Estimates, from a fitted model

For each compound: ML-estimated bulk modulus B [GPa]; ML-estimated formation energy [eV per atom]
H8O8Sr3Y2: 54 -2.2
GePSe3: 28.0 -0.25
S0.8Te0.2: 13.3 -0.01
Nb0.64Mo0.36: 207 -0.10
CoFeMgRh: 143 -0.22
C2Mo4Si3: 232 -0.31
Ru2Si: 251 -0.38
O2PdSn: 141 -1.3